Estimated by a model fitted to DFT

P21/m MoTe2(001) on P4/mmm BaNb7O9(001) by ML-estimated r²SCAN+rVV10 => ideal work of separation (W_sep) 0.81 J/m^2